formula & space group & functional & shear modulus [GPa] \\
\hline
SnAg$_{3}$Te$_{4}$ & I$\bar{4}$2m & ML-r²SCAN+rVV10 & 8.6 \\
BiCu$_{3}$O$_{8}$Se$_{2}$Cl francisite & - & ML-r²SCAN+rVV10 & 29.2 \\
MgMn8Ti3W4O24 & R3 & ML-r²SCAN+U & 69 \\
WSi$_{12}$P$_{6}$ & R$\bar{3}$ & ML-r2SCAN & 41.9 \\